Estimates, from a fitted model

For each compound: ML-estimated static dielectric constant; ML-estimated formation enthalpy [eV/atom]; ML-estimated bulk modulus [gigapascals]
sodium yttrium rhenium oxide NaY4ReO10: 18.7, -3.20, 130
thallium cesium bromide Tl0.8Cs0.2Br: 20.0, -1.11, 16
hafnium zinc fluoride Hf2Zn3F14: 7.4, -3.36, 52
I2O: 8.9, -0.15, 16
Sr2LaTaO6: 29.4, -3.43, 130
Tm2GeO5: 10.9, -3.29, 100
sodium potassium nickel oxide NaKNiO2: 8.3, -1.43, 43
Sr5Ta2As2O15: 16.3, -2.92, 90
lithium fluoride LiF3: 6.3, -1.51, 21
AgBiMoSeO8 [I41/a, no. 88]: 20.7, -1.21, 80
Cs3Bi2As3O12: 13.8, -1.68, 35
barium calcium titanium oxide Ba9Ca2Ti8O27: 82, -3.40, 120
TlI0.25F0.75: 24.9, -1.43, 21
samarium zirconium tantalum oxide SmZrTaO6: 30.1, -3.59, 160
NdZn4B3O10: 9.8, -2.48, 120
nickel mercury rhenium oxide Ni0.2Hg0.8Re2O6 [P42/mnm, no. 136]: 19.2, -1.49, 200